Surrogate-model predictions for known or invented materials (not calculations):

Within an ML model of a dielectric-dependent hybrid+SOC, a Ba₀.₅Sr₀.₅TiO₃/LaAl₀.₅Sc₀.₅O₃ heterostructure grown on KTa₀.₅Nb₀.₅O₃(001) (remark: this method failed a lab check) is found to have a conduction band offset ΔEc (positive if lower in Ba₀.₅Sr₀.₅TiO₃) of 2.74 eV. Within ML-DFT-r2SCAN, La₂OsO₅ (space group P1) is found to have a shear modulus of 46.9 GPa. Mo₄Ge₁₇ (space group C2/c) was studied in ML-DFT-r2SCAN, where its plasma frequency ωp equals 1.44 eV. GeSn₂O₄ (space group P4₂/mbc) was studied in ML-DFT-r2SCAN, where its static relative permittivity equals 16.1. Cu2Ga3 (space group P4/mmm) was studied in ML-r²SCAN+rVV10, where its estimated E_gap equals 0.00 eV. a Mg₂Y/AlN(0001̄) Schottky contact was studied in ML-DFT-r2SCAN, where its specific interface energy γi equals 1.17 J/m^2. Within ML-r²SCAN+rVV10, C16H16N2O2S2 (space group C2/c) is found to have a conduction-band effective mass of 4.4 mₑ. Within ML-DFT-r2SCAN, the (101) Sr₄Ca₄Zr₃Ge₅O₂₄ surface (space group P1) is found to have a surface energy of 1.25 J/m^2.